Calculated results with some random noise added

approximate HSE06 hybrid DFT run on baddeleyite-type HfO₂, complex of Ca at the Hf position and Ca at the Hf position (CaHf–CaHf) (remark: the host may rearrange around Ca_Hf–Ca_Hf(0); the host may rearrange around Ca_Hf(0)) finished: pair binding energy (positive means attraction) for neutral pair from neutral constituents = 0.74 eV
approximate HSE06 hybrid DFT run on diamond cubic Si, complex of a Fe interstitial and a Sn substitutional (Feᵢ–Sn_{Si}) finished: pair binding energy (positive means attraction) for neutral pair from neutral constituents = -0.84 eV
approximate HSE06 hybrid DFT run on InGaZnO₄ (P2/m, monoclinic), complex of a Zn vacancy and a Zn vacancy (VZn–VZn), an ordered alloy (remark: v_Zn–v_Zn(-4) may not be converged; v_Zn–v_Zn can rearrange into a lower defect) finished: pair binding energy (positive means attraction) for Fermi energy at the conduction band edge = -1.2 eV
approximate HSE06 hybrid DFT run on 4H-SiC, complex of P at the C position and Cl at the C position (PC–ClC) finished: pair binding energy (positive means attraction) for (Cl_{C}-P_{C}) (q = +3) formed from Cl_{C} (q = +2) + P_{C} (q = +1) = -0.44 eV
approximate HSE06 hybrid DFT run on monoclinic ZrO2 (P21/c), Y on Zr's site next to a vacancy of O finished: pair binding energy (positive means attraction) for (Y_{Zr}-V_{O}) (q = -1) formed from Y_{Zr} (q = -1) + V_{O} (q = 0) = -0.06 eV
approximate HSE06 hybrid DFT run on wurtzite AlN, complex of Ca at the Al position and Ca at the Al position (CaAl–CaAl) finished: pair binding energy (positive means attraction) for (Ca_{Al}-Ca_{Al}) (q = +1) formed from Ca_{Al} (q = 0) + Ca_{Al} (q = +1) = -0.08 eV
approximate HSE06 hybrid DFT run on monoclinic Ga₂O₃, complex of an O interstitial and In at the Ga position (Oᵢ–In_{Ga}) finished: pair binding energy (positive means attraction) for (In_{Ga}-Oᵢ) (q = +1) formed from In_{Ga} (q = 0) + Oᵢ (q = +1) = -0.45 eV
approximate HSE06 hybrid DFT run on alpha-Al₂O₃, complex of an Al vacancy and C at the Al position (VAl–CAl) (remark: v_Al(+2) can rearrange into a lower defect; the host may rearrange around v_Al(+2); v_Al can rearrange into a lower defect) finished: pair binding energy (positive means attraction) for (C_{Al}-V_{Al}) (q = +3) formed from C_{Al} (q = +1) + V_{Al} (q = +2) = 0.95 eV
approximate HSE06 hybrid DFT run on bixbyite In₂O₃ (Ia3̄, cubic), complex of Si at the In position and Al at the In position (SiIn–AlIn) finished: pair binding energy (positive means attraction) for Fermi energy at mid-gap = -0.01 eV